Rough figures, taken from calculations and perturbed at random

approximate HSE06 predicts that the -4 state of the Ca_Al-V_Al pair in θ-Al2O3 (remark: r2SCAN's barrier changed by +0.33 eV from the smaller supercell to the larger, so it may not be converged in the cell's size) has a diffusion barrier (along [0 1 0]) of 3.07 eV. approximate HSE06 predicts that H migration by the interstitial mechanism in MoS2 (P63/mmc) (bulk 2H, charge -1) has a hopping barrier for long-range diffusion (within the (0 0 1) plane) of 0.21 eV. approximate r2SCAN predicts that interstitial Zn with charge +2 in Si (diamond-cubic) has a migration barrier (in all three dimensions) of 0.8 eV. approximate r2SCAN gives Ge on the Ta site paired with a Ta vacancy in rock-salt TaC (remark: The lowest form has the vacancy as far from the guest as the definition allows, so they may repel, and be kept together only by the definition) a migration barrier (in all three dimensions) of 4.55 eV. approximate r2SCAN gives diffusing Fe interstitials in the +3 charge state in InGaZnO4 (ordered crystalline, unpaired electrons: 5) a migration energy (along [0 1 0]) of 0.78 eV. approximate r2SCAN gives the Li interstitial with charge +1 in C (Fd-3m) (diamond-cubic) a migration enthalpy (in all three dimensions) of 1.62 eV. approximate r2SCAN gives Zr hopping via vacancies in Ga2O3 (C2/m) (β-phase, on Ga's site, paired with a vacancy of Ga, charge -2) (remark: r2SCAN's barrier changed by -0.36 eV from the smaller supercell to the larger, so it may not be converged in the cell's size) a hopping barrier for long-range diffusion (along [0 1 0]) of 2.23 eV. approximate r2SCAN gives vacancy-assisted F on O sites (with V_O) in charge state +3 in ZrSiO4 (zircon-type) (remark: The r2SCAN search in 324 sites also met a path whose top is at only about 2.3 eV) an energy barrier for diffusion (excluding formation) (in all three dimensions) of 3.12 eV. approximate HSE06 gives the +3 state of As(i) in SiC (P63mc) (4H) a hopping barrier for long-range diffusion (within the (0 0 1) plane) of 2.11 eV. approximate HSE06 predicts that Co interstitial carrying total charge +3 in Sc2O3 (bixbyite) (remark: r2SCAN's barrier changed by -0.30 eV from the smaller supercell to the larger, so it may not be converged in the cell's size; At the highest saddle the closed shell isn't the lowest electronic state; If the spin changes on the way, to 2 unpaired electrons, the barrier in r2SCAN in the smaller cell could be as low as 2.16 eV; If the spin changes on the way, to 4 unpaired electrons, the barrier in r2SCAN could be as low as 2.07 eV; If the spin changes on the way, to 4 unpaired electrons, the barrier in HSE06 could be as low as 1.94 eV) has a migration enthalpy (in all three dimensions) of 2.99 eV. approximate HSE06 gives vanadium interstitial migration in aluminium arsenide (q=0, unpaired electrons: 5) a migration barrier in all three dimensions of 1.19 eV. approximate r2SCAN predicts that interstitial Ge diffusion in Y3Al5O12 (Ia-3d) (garnet, charge +2) has an activation energy for migration (along [1 1 -1]) of 1.33 eV. approximate DFT (r2SCAN) gives interstitial vanadium diffusion in bulk 2H-tungsten diselenide (charge state +2, unpaired electrons: 3) (remark: r2SCAN's barrier changed by -0.15 eV from the smaller supercell to the larger, so it may not be converged in the cell's size; In r2SCAN, at the lowest form or the saddle, the supercell's whole layers have slid past each other by 0.3 Å, which one atom in a real crystal can't cause, so the real barrier may differ) a migration energy barrier Em parallel to the (0 0 1) plane of 1.51 eV. approximate HSE06 predicts that N in interstitial configuration in charge state +3 in tetragonal SrTiO3 has a migration barrier (within the (0 0 1) plane) of 0.83 eV. approximate r2SCAN gives interstitially diffusing Ti, q = +2 in hafnon, HfSiO4 (unpaired electrons: 2) a migration barrier (along [0 0 1]) of 0.24 eV. approximate r2SCAN predicts that the interstitial W atom, q = +2 in Y2O3 (Ia-3) (bixbyite, unpaired electrons: 2) has a rate-limiting migration barrier (in all three dimensions) of 2.35 eV. approximate r2SCAN predicts that the +2 state of interstitial Ca atoms in polar orthorhombic HfO2 (remark: r2SCAN's barrier changed by +0.47 eV from the smaller supercell to the larger, so it may not be converged in the cell's size) has a diffusion barrier (along [0 0 1]) of 2.18 eV. approximate r2SCAN predicts that Cr_int [+3] in GeO2 (α-quartz, unpaired electrons: 3) has a long-range migration barrier (along [0 0 1]) of 0.79 eV. approximate r2SCAN predicts that Mn_Mo–V_Mo pair in bcc Mo has an energy barrier for diffusion (excluding formation) (in all three dimensions) of 1.02 eV. approximate r2SCAN gives vacancy-mediated Ag_Rh (V_Rh partner) in Rh (Fm-3m) (fcc) a migration barrier (in all three dimensions) of 1.98 eV. approximate r2SCAN predicts that O-site N with an adjacent O vacancy in charge state +1 in SnO2 (P42/mnm) (rutile) has a hopping barrier for long-range diffusion (along [0 0 1]) of 1.72 eV. approximate r2SCAN predicts that Se on the P site paired with a P vacancy, q = 0 in zinc-blende InP has a migration barrier (in all three dimensions) of 2.52 eV. approximate r2SCAN predicts that P hopping via vacancies in TiN (Fm-3m) (rock-salt, on N's site, paired with a vacancy of N) has a rate-limiting migration barrier (in all three dimensions) of 3.74 eV. approximate r2SCAN predicts that S migration by the interstitial mechanism in CaF2 (Fm-3m) (fluorite-type, charge +2) has a diffusion barrier (in all three dimensions) of 0.86 eV.